hafnium tantalum lutetium oxide glass (Hf<sub>0.81</sub>Ta<sub>0.12</sub>Lu<sub>0.07</sub>O<sub>2.025</sub>) was studied in ML-r2SCAN with HSE06's shift (remark: a learned potential made the glass; this method failed a lab check), where its estimated optical band gap E<sub>g</sub> from the Tauc plot equals 5.11 eV. Os<sub>4</sub>GaGe<sub>3</sub> in #146 was studied in ML-r2SCAN+rVV10, where its bulk modulus K equals 216 GPa. BaBON in #167 was studied in ML-r2SCAN+D4, where its estimated band gap E<sub>g</sub> equals 3.26 eV. Mg on In's site in InGa3O6 in P-1 was studied in ML-HSE06 (remark: further charges may be stable), where its (1-/0) charge transition level above the VBM equals 0.85 eV.